Estimates, from a fitted model

For each compound: ML-estimated bandgap [eV]; ML-estimated average atomic volume [Å^3]; ML-estimated heat of formation [eV/atom]; ML-estimated coefficient of thermal conductivity [W/mK]
Dy2InNbO7 | 3.92, 12.82, -3.19, 1.10
K3V2GeSe11 (Cc) | 1.28, 27.6, -0.76, 0.69
Rb3TmV2O8 | 3.61, 17.34, -2.74, 1.81
As4 Br1 Ga1 Sb2 Te2 | 1.12, 28.6, -0.24, 0.90
Rb0.92Li0.08YTe2O6 (Pnma) | 3.74, 17.71, -2.05, 1.20
Cd0.96Be0.04Te (F-43m) | 1.62, 32.8, -0.49, 2.86
Mn0.37Zn0.63WO4 | 2.98, 11.55, -2.15, 2.43
Bi0.8Ir1.2I4O13 | 2.25, 15.33, -0.48, 1.45
Cd(NH3)2F2 | 5.19, 9.98, -0.91, 2.14
BaCdSi2O6 | 4.81, 13.57, -2.90, 2.26
Cl6 Eu1 K2 Li1 | 3.01, 26.9, -2.32, 1.24
MnGe2Pb2Se6O | 1.60, 25.4, -0.63, 0.58
Br9 Cs4 I3 Pb3 Sn1 (Pnma) | 1.90, 40.7, -1.31, 0.223
Ba3W0.5S0.5O6 | 3.64, 17.72, -2.85, 1.15
Fe3 K2 Se4 | 0.85, 24.3, -0.79, 1.92
B9InO18Sr3 | 5.24, 10.95, -2.83, 2.72